Surrogate-model predictions

We ran estimated r²SCAN+rVV10 on P4/nmm ZrSiS(001) on Im-3m Cr(100) and found that its work of separation W_sep is 1.46 J/m².
We ran estimated r²SCAN+rVV10 on P42/mnm RuO2(110) deposited on Fm-3m Li2Se(110) (remark: this method failed a lab check: work of separation) and found that its work of separation W_sep is 1.13 J/m².
When Cmcm YSi(010) deposited on I4/mcm CsN3(112) is calculated with estimated r²SCAN+rVV10 (remark: this method failed a lab check: work of separation), the work of separation W_sep is 1.07 J/m².
We ran estimated r²SCAN+rVV10 on Fd-3m Lu2Ti2O7(110) on Cmc21 BaMgF4(010) and found that its work of separation W_sep is 0.73 J/m².
When R-3m KErS2(10-11) deposited on Fm-3m BaO(100) is calculated with estimated r²SCAN+rVV10, the work of separation W_sep is 0.4 J/m².
We ran estimated r²SCAN+rVV10 on I4/mmm NbPd3(101) deposited on Fm-3m K2O(111) (remark: this method failed a lab check: work of separation) and found that its work of separation W_sep is 1.25 J/m².
We ran estimated r²SCAN+rVV10 on Fm-3m Cu(111) on Fm-3m InTe(110) and found that its work of separation W_sep is 1.58 J/m².
When I-4 Zr3Te(100) deposited on I-4 ZnIn2Se4(001) is calculated with estimated r²SCAN+rVV10 (remark: this method failed a lab check: work of separation), the work of separation W_sep is 2.37 J/m².
When P6/mmm HfB2(10-11) deposited on Pm-3m ScF3(100) is calculated with estimated r²SCAN+rVV10 (remark: this method failed a lab check: work of separation), the work of separation W_sep is 0.86 J/m².
We ran estimated r²SCAN+rVV10 on C2/m Ni3Sn4(001) deposited on Pm-3m SrZrO3(110) (remark: this method failed a lab check: work of separation) and found that its work of separation W_sep is 1 J/m².
When Cmcm ScGe(010) deposited on C2/m CuAl(001) is calculated with estimated r²SCAN+rVV10, the work of separation W_sep is 2.43 J/m².
When Pm-3m LaCd(100) deposited on Pnma TiB(001) is calculated with estimated r²SCAN+rVV10, the work of separation W_sep is 2.67 J/m².
When R-3m RbSmS2(0001) deposited on Fm-3m NaBr(100) is calculated with estimated r²SCAN+rVV10, the work of separation W_sep is 0.17 J/m².
When the V(110)/Pd-ended PdCoO2(0001) interface is calculated with estimated r²SCAN+rVV10 (remark: this method has passed no lab check, and failed one on pairs that react), the work of separation W_sep is 6.56 J/m².
When Cmcm Zr3AlN(001) deposited on F-43m ZnSe(100) is calculated with estimated r²SCAN+rVV10 (remark: this method failed a lab check: work of separation), the work of separation W_sep is 1.98 J/m².
We ran estimated r²SCAN+rVV10 on Fm-3m HfC(100) deposited on P63/mmc InGaO3(10-12) (remark: this method failed a lab check: work of separation) and found that its work of separation W_sep is 2.09 J/m².